Estimates, from a fitted model

For each compound: ML-estimated static dielectric constant; ML-estimated bulk modulus [GPa]; ML-estimated band gap [electron-volts]
ScNbS₄ 28.5 49.6 1.37
CdGa₃SnP₅ 12.1 77 1.88
Pb₀.₈₄Mg₀.₁₆TiO₃ 90 79 3.60
Li₆Mo₂Se₇ 7.5 16.5 1.93
CoBr 7.4 23.3 2.18
Rb₂Sr₃As₄O₁₄ 8.8 52 4.70
Hf0.25Zr0.25Ti0.25Pd0.0375Pt0.2125O2 24.0 185 2.25
rhombohedral SbMn₂NbO₆ (R3) 27.5 109 2.26